Properties predicted by machine learning for known or invented materials (not simulated directly):

crystal & method & remark & interface separation energy [J/m2] \\
\hline
hexagonal NbSi$_2$ (0001)/tetragonal InGaSb$_2$ (001) [zincblende (100)] junction & ML-r2SCAN+rVV10 & this method failed a lab check & 1.6 \\
hexagonal Pt$_2$Si$_3$ (0001)/bcc W (110) junction & ML-r2SCAN+rVV10 & this method failed a lab check & 4.1 \\
fcc Ag (111)/cubic CoAl (111) junction & ML-r2SCAN+rVV10 & this method failed a lab check & 2.9 \\
rhombohedral RbTbSe$_2$ (0001)/fcc Cu (111) junction, coincidence cell 3 & ML-r2SCAN+rVV10 & this method failed a lab check & 0.4 \\
monoclinic HfSe$_3$ (10$\bar{1}$)/cubic Li$_2$S (111) junction, coincidence cell 2 & ML-r2SCAN+rVV10 & this method failed a lab check & 0.3 \\
P4mm PbTiO3(100) on Fm-3m LiCl(100) & ML-r2SCAN+rVV10 & this method failed a lab check & 0.9 \\
P63/mmc MoTe2(0001) on Fm-3m ErAs(100) & ML-r2SCAN+rVV10 & this method failed a lab check & 0.4 \\
TiO$_2$ (100) [P4$_2$/mnm]/orthorhombic W$_2$C (111) junction & ML-r2SCAN+rVV10 & this method failed a lab check & 2.0 \\
orthorhombic Pd$_3$B (001)/cubic Li$_3$Sb (111) junction & ML-r2SCAN+rVV10 & this method failed a lab check & 1.8 \\
SiO$_2$ (100) [I$\bar{4}$2d]/tetragonal AgIn$_5$Se$_8$ (001) junction, coincidence cell 2 & ML-r2SCAN+rVV10 & this method failed a lab check & 0.9 \\
orthorhombic AlInN$_2$ (110) [wurtzite (10-10)]/trigonal BaZnO$_2$ (01$\bar{1}$2) junction & ML-r2SCAN+rVV10 & this method failed a lab check & 2.3 \\
tetragonal CoPt (001)/tetragonal GeO$_2$ (100) junction, coincidence cell 2 & ML-r2SCAN+rVV10 & this method failed a lab check & 1.9 \\
cubic HoTe (100)/cubic AlP (110) junction & ML-r2SCAN+rVV10 & this method failed a lab check & 0.9 \\
orthorhombic BaGeO$_3$ (001)/tetragonal Bi$_2$O$_2$Se (112) junction & ML-r2SCAN+rVV10 & this method failed a lab check & 0.7 \\
palmierite-type Ba$_3$P$_2$O$_8$ (01$\bar{1}$5)/trigonal Mg$_4$Ta$_2$O$_9$ (0001) junction & ML-r2SCAN+rVV10 & this method failed a lab check & 1.2 \\
R-3m Bi(01-12) on Pnma LaBO3(100) & ML-r2SCAN+rVV10 & this method failed a lab check & 0.4 \\